A fitted model's guesses for real and hypothetical materials (not calculations).

* GaHg₂KS₄ (space group #121), Ga-site Si (SiGa): ML-HSE06 (remark: further charges may be stable) (+1/0) level relative to the valence band maximum 1.72 eV
* Ag₅Ru₄Ti (space group #10), (111) facet: ML-r2SCAN E_surf 1.28 J m⁻²
* Ga₂PdNaSb (space group #44): ML-r2SCAN formation enthalpy -0.38 eV/atom
* Ge/Al0.3125Ga0.6875As on GaAs(001): ML-HSE06 with spin–orbit coupling (remark: this method failed a lab check) valence band offset of Ge with respect to Al₀.₃₁₂₅Ga₀.₆₈₇₅As 0.77 eV
* crystalline Ir3Ag on amorphous HfO2 with 2 O/nm² between them: ML-r2SCAN (remark: a learned potential made the glass) work of adhesion W_ad for rigid separation 1.74 J m⁻²
* Nb₂MgO₆ (space group #60), Nb-site Ga (GaNb), optimal growth conditions for forming the defect: ML-r2SCAN with HSE06 band edges (remark: further charges may be stable) formation energy for E_F in the middle of the band gap 0.89 eV
* Bi₂CaO₆ (space group #150): ML-r2SCAN formation enthalpy -1.48 eV/atom
* Zn(0001) contact to 1L-PtS₂: ML-r2SCAN+rVV10 with HSE06 band edges (remark: this method failed a lab check) electron barrier height 0.66 eV
* B₁₃H₉CdN₅Se₅ (space group #2): ML-HSE06 predicted bandgap energy 2.29 eV
* IrTe₂ contact to 1L-GeSe: ML-r2SCAN+rVV10 with HSE06 band edges (remark: this method failed a lab check) electron barrier height 1.53 eV
* Zr3InSi (space group Pm-3m): ML-r2SCAN incompressibility 112 GPa
* Hf2Ga on AlN(0001): ML-r2SCAN with HSE06 band edges (remark: this method failed a lab check) electron barrier height 2.50 eV
* Al₂BiAcO₆ (space group #65): ML-r2SCAN low-frequency dielectric constant 55.1
* Ru₂AgY (space group #123), (001) facet: ML-RPBE CO adsorption energy (RPBE) -0.98 eV
* Pb4Ti3GeO12 (space group I4mm): ML-HSE06 predicted bandgap energy 3.18 eV
* Hf2Fe3Si (space group P63/mmc): ML-r2SCAN free-carrier plasma frequency 2.77 eV